Values estimated by a neural network:

[ML-HSE06 + spin-orbit coupling] InAs1−xPx (x = 0.0625)/InxGa1−xAs (x = 0.25) heterostructure, (001) orientation, at the in-plane lattice constant of InAs (remark: this method failed a lab check): electron barrier from the first layer into the second = 0.07 eV
[ML-HSE06 + spin-orbit coupling] InxAl1−xN (x = 0.125)/InxAl1−xN (x = 0.1875) heterostructure, (0001) orientation, at the in-plane lattice constant of GaN (remark: this method failed a lab check): electron barrier from the first layer into the second = -0.33 eV
[ML-HSE06 + spin-orbit coupling] InAs/In0.1875Ga0.8125As0.5625Sb0.4375 heterostructure, (001) orientation, at the in-plane lattice constant of GaAs (remark: this method failed a lab check): electron barrier from the first layer into the second = 0.63 eV
[ML-HSE06 + spin-orbit coupling] InAs/GaP1−xSbx (x = 0.875) heterostructure, (110) orientation, at the in-plane lattice constant of ZnTe (remark: this method failed a lab check): electron barrier from the first layer into the second = 0.78 eV